README: all listed values are machine-learned estimates of what the stated method would give and should not be cited as calculations or measurements. Some random noise has been added.

The surrogate r2SCAN data give the relaxed adhesion energy (work per area to split the interface, minimized over which surface keeps the impurity) for the Sn(100)/Fe2P-type Pd2Si(10-11) interface after the addition of Cl at a dose of 7.0e14 cm^-2 (remark: not checked against measurements) as 0.3 J/m2.
In this work, the relaxed adhesion energy (work per area to split the interface, minimized over which surface keeps the impurity) for Mo-ended SrMoO3(001) (cubic perovskite structure) coated with Mo(110), with 9.6 Zr atoms per square nanometre at the boundary (remark: this method has passed no lab check, and failed one on pairs that react) at the surrogate r2SCAN+rVV10 level is 3.6 J/m².
Q: What is the surrogate HSE06 pairing energy (isolated neutral defects minus neutral pair, positive if bound) for the nearest-neighbour configuration of Ba at a site normally held by Si and Zn occupying one Si site in SiGe, ordered as zinc blende (the real alloy is random)? A: 0.7 eV.
In the case of the Hf2Si/SiGe(001) heterointerface hosting Na at an interstitial site (remark: an idealized interface), the dopant segregation energy (best interface site relative to the semiconductor interior, negative if the interface is preferred) from surrogate r2SCAN is -1.4 eV.
For a monovacancy with two P and one B substituted in its first shell in silicon, we find the surrogate HSE06 total binding energy (neutral cluster relative to all its separate neutral parts, positive if bound) to be about 3.77 eV.
In surrogate r2SCAN, the relaxed adhesion energy (work per area to split the interface, minimized over which surface keeps the impurity) associated with Au(111) on Co2Si-type Ni2Si(210) with S impurities at 4.0e14 cm⁻² between them (remark: not checked against measurements) is about 0.9 J/m².
[surrogate HSE06] The pair binding strength (energy by which the neutral pair lies below its separate neutral constituents) for an interstitial Pt atom in the first coordination shell of vanadium on the Al sublattice in Al2O3 (R-3c) is about 1.8 eV.
Question: For Mo at an interstitial site in the interfacial region of HfN/Si(111) (remark: an idealized interface), what is the segregation energy per atom (most stable interface position minus a position inside the semiconductor) in surrogate r2SCAN? Answer: -1.07 eV.
This section concerns an interface holding 1/4 ML of Zr between Cu(111) and Ta3N5(011) (pseudobrookite structure) (remark: this method failed its lab check), whose impurity-modified work of separation in surrogate r2SCAN+rVV10 is 2.02 J/m².
Density functional theory with surrogate HSE06 puts the neutral-pair binding energy for the In_Ge substitutional defect as a nearest neighbour of Mn on a host lattice site in Ge (Fd-3m) at -0.3 eV.
If surrogate HSE06 is used for the Ti_i defect directly beside Co substituting for Hf in HfSiO4 (remark: all defects neutral), the resulting pair binding energy is 9.6 eV.
The value we adopt for the surrogate r2SCAN+rVV10 separation energy per unit area (after relaxation, impurity kept on the side that minimizes the energy) of the RuAl(110)/W2C(101) (ζ-Fe2N structure) stack with 1.2e15 S atoms per square centimetre between the layers (remark: this method has passed no lab check, and failed one on pairs that react) is 2.5 J/m².
Next is the Li interstitial at the Si(001) face beneath a layer of YNi (relaxed from COD 2106095) (remark: an idealized interface), where surrogate r2SCAN puts the dopant segregation energy (positive if the dopant prefers the semiconductor interior to every interface site) at about -0.9 eV.
As for the nearest-neighbour configuration of an extra C atom between lattice sites and one Pt atom in an interstitial position in SiGe (F-43m), the association energy (energy released on pairing, with all species neutral) with surrogate HSE06 comes out at 1.19 eV.
